ML estimates for materials that may not exist (not simulated directly)

[ML-RPBE] Ca-Pd-In compound CaPdIn5 [P4/mmm], (201) surface: adsorption energy of H by RPBE = 0.20 eV
[ML-r2SCAN+rVV10] amorphous Ge39S36Se25 (remark: a learned potential made the glass): Young's modulus = 22.6 GPa